Within ML-r2SCAN+rVV10, Cu$_2$WTe$_2$Se$_2$ in Fmm2, orthorhombic is found to have a m$_h$ of 0.6 m_e.